A fitted model's guesses for materials that may not exist:

[ML-r2SCAN+rVV10] BaO(100) grown on LaGaN2(100) (Pmc21) [wurtzite (11-20)] (remark: this method failed a lab check): work of interfacial separation = 1.19 J m⁻²